## CaSnO3/PbHf0.25Ti0.75O3 grown on SrZr0.5Ti0.5O3(001)
an ML model of a dielectric-dependent hybrid with spin–orbit coupling results
remark: this method failed a lab check
conduction-band offset (PbHf0.25Ti0.75O3 minus CaSnO3): -0.5 eV

## KNbO3/BaHf0.75Sn0.25O3 grown on YScO3(001)
an ML model of a dielectric-dependent hybrid with spin–orbit coupling results
remark: this method failed a lab check
conduction-band offset (BaHf0.75Sn0.25O3 minus KNbO3): 3.0 eV

## β-AlGaO3/β-Al0.75In0.5Ga0.75O3 grown on β-In0.25Ga1.75O3(010)
an ML model of a dielectric-dependent hybrid with spin–orbit coupling results
remark: this method failed a lab check
conduction-band offset (β-Al0.75In0.5Ga0.75O3 minus β-AlGaO3): -1.0 eV

## BaTiO3/La0.5Y0.5ScO3 grown on Ba0.5Sr0.5Zr0.5Ti0.5O3(001)
an ML model of a dielectric-dependent hybrid with spin–orbit coupling results
remark: this method failed a lab check
conduction-band offset (La0.5Y0.5ScO3 minus BaTiO3): 2.8 eV

## PbZr0.5Hf0.5O3/PbZr0.75Ti0.25O3 grown on Sr0.5Ca0.5ZrO3(001)
an ML model of a dielectric-dependent hybrid with spin–orbit coupling results
remark: this method failed a lab check
conduction-band offset (PbZr0.75Ti0.25O3 minus PbZr0.5Hf0.5O3): 0.0 eV

## β-Al0.75In0.5Ga0.75O3/β-AlIn0.25Ga0.75O3 grown on β-AlIn0.25Ga0.75O3(001)
an ML model of a dielectric-dependent hybrid with spin–orbit coupling results
remark: this method failed a lab check
conduction-band offset (β-AlIn0.25Ga0.75O3 minus β-Al0.75In0.5Ga0.75O3): 0.5 eV

## β-Al0.5In0.25Ga1.25O3/β-Al1.5In0.5O3 grown on β-Sc2O3(010)
an ML model of a dielectric-dependent hybrid with spin–orbit coupling results
remark: this method failed a lab check
conduction-band offset (β-Al1.5In0.5O3 minus β-Al0.5In0.25Ga1.25O3): 0.6 eV

## Y0.5Bi0.5Al0.25In0.75O3/BaTiO3 grown on Ba0.5Sr0.5Sn0.5Ge0.5O3(001)
an ML model of a dielectric-dependent hybrid with spin–orbit coupling results
remark: this method failed a lab check
conduction-band offset (BaTiO3 minus Y0.5Bi0.5Al0.25In0.75O3): -1.6 eV